Approximate values from a learned model for possibly hypothetical materials (not first-principles results):

formula  space group  system  functional  result
BePd/Si(001) Schottky contact, with Ge segregation  -  -  ML-DFT (r2SCAN)  energy per unit interface area 0.78 J/m2
BiTiMnCo  #99  -  ML-DFT (r2SCAN)  shear elastic modulus 35.7 GPa
Ta5Se6  #193  -  ML-DFT (r2SCAN)  incompressibility 122 GPa
Rb2SrUS4(1 1 1)  #10  -  an ML model of the study of adsorption in HSE06 (starting from r2SCAN's structures)  E_ad of H using HSE06 0.20 eV
Ir5Ge3(1 0 1)  #55  -  ML-DFT (r2SCAN)  work function 4.95 eV
Ba3VSe5  I4/mcm  -  ML-r2SCAN+rVV10  shear elastic modulus 21.0 GPa
Cs3CeSc2Te6  C2/m  neutral Cs vacancy, Cs-rich  ML-r2SCAN+rVV10  formation energy 2.01 eV
ordered Ta0.5Nb0.5Pt  #65  -  ML-DFT (r2SCAN)  free-carrier plasma frequency 6.43 eV